Machine-learning estimates, not calculations

We ran estimated r2SCAN+rVV10 on an YNi₂ (111)/CaCd₂As₂ (101̄1) junction (remark: this method failed a lab check: work of separation) and found that its work of separation is 2.1 J/m². We ran estimated r2SCAN+rVV10 on a K₃Sb (101̄0)/RuAl₂ (001) junction and found that its work of separation is 0.8 J/m². We ran estimated r2SCAN+rVV10 on a Ta₂GaC (0001)/hexagonal NbN (101̄0) junction and found that its work of separation is 4.3 J/m². When a NbB₂ (0001)/PrH₂ (111) junction is calculated with estimated r2SCAN+rVV10, the work of separation is 2.9 J/m². When Nb(110) on TaB(111) (CrB structure) is calculated with estimated r2SCAN+rVV10 (remark: this method has passed no lab check, and failed one on pairs that react), the work of separation is 4.8 J/m². When Fm-3m ScAs(100) on Fm-3m Mg2Si(111) is calculated with estimated r2SCAN+rVV10 (remark: this method failed a lab check: work of separation), the work of separation is 1 J/m². We ran estimated r2SCAN+rVV10 on MgAl₂O₄ (001) covered by Pb (111) (remark: this method failed a lab check: a work of adhesion's change between two substrates) and found that its work of separation is 0.4 J/m². When a Ti₄O₅ (001)/cubic GaN (100) junction is calculated with estimated r2SCAN+rVV10 (remark: this method failed a lab check: work of separation), the work of separation is 4.3 J/m².